Estimated by a model fitted to DFT

film of La(111) on W2C(111) by ML-estimated r²SCAN+rVV10 (remark: this method has passed no lab check, and failed one on pairs that react) → W_sep 3.03 J m-2
film of Hf(0001) on InTaO4(−111) by ML-estimated r²SCAN+rVV10 (remark: this method failed a lab check: a work of adhesion's change between two substrates) → W_sep 3.32 J m-2
AlB2-type ThNi2(10-10)/cubic CdS(110) junction by ML-estimated r²SCAN+rVV10 (remark: this method failed a lab check: work of separation) → W_sep 2.1 J m-2
hexagonal CdS(11-20)/cubic Ag2O(110) junction by ML-estimated r²SCAN+rVV10 → W_sep 1.05 J m-2
Fm-3m Fe3Al(100) on Pm-3m BaSnO3(100) by ML-estimated r²SCAN+rVV10 (remark: this method failed a lab check: work of separation) → W_sep 2.99 J m-2
hexagonal NiAs(10-11)/orthorhombic W2C(101) junction by ML-estimated r²SCAN+rVV10 → W_sep 3.65 J m-2
bcc Ta(110)/orthorhombic Ag2BaSnSe4(010) junction by ML-estimated r²SCAN+rVV10 (remark: this method failed a lab check: work of separation) → W_sep 2.4 J m-2
bcc K(100)/trigonal Ti2O(01-11) junction by ML-estimated r²SCAN+rVV10 → W_sep 0.58 J m-2